Approximate values from a learned model for materials that may not exist (not simulated directly)

We ran ML-r2SCAN meta-GGA on K2O2 [P63/mmc] and found that its elastic constant C11 is 67 GPa. We ran ML-r²SCAN+rVV10 on cubic MgAl2O4(100) on an orthorhombic AlInN2(010) [wurtzite (10-10)] substrate and found that its interfacial dipole shift is 1.2 eV. When Pt5IrMn6 [Immm] is calculated with ML-r2SCAN meta-GGA, the elastic constant C44 is 129 GPa. When Mn4AlZnS8 [F-43m] is calculated with ML-r2SCAN meta-GGA, the spin polarization of the density of states at the Fermi level is 94 %. When the (100) face of SnPdY [Pnma] is calculated with ML-r2SCAN meta-GGA, the scalar surface stress ½ Tr f (positive if tensile) is 0.5 N/m. When Au2Ag4InZn2 [I4_1/amd] is calculated with ML-r2SCAN meta-GGA, the imaginary part of the interband dielectric function at 1.5 eV is 16. When Ba2B2O5 [C2/m] is calculated with ML-r2SCAN meta-GGA, the transverse acoustic velocity is 2.2 km s⁻¹. When In2Pd3Mg2 [R-3m] is calculated with ML-r2SCAN meta-GGA, the average speed of sound is 2.5 km s⁻¹.